Estimates, from a fitted model

For each compound: ML-estimated effective electron mass [m₀]; ML-estimated E_g [electron volts]; ML-estimated average atomic volume [Å^3]; ML-estimated thermal conductivity [W/(m K)]
As3Cs3K2Se7 | 0.80, 1.87, 35, 0.56
FeMn3O6Sc | 5.2, 1.76, 11.5, 5.0
Mg0.987Eu0.013Te | 0.326, 3.43, 33, 5.2
As2Ga | 0.173, 0.91, 23, 5.4
As2K2S3Se | 0.76, 2.02, 28, 1.04
GaInSe4Zn | 0.156, 2.18, 25, 2.51
SrZr4P6O24 | 9.4, 5.73, 14.5, 3.14
Al2As4In3Sb | 0.064, 1.03, 27, 4.01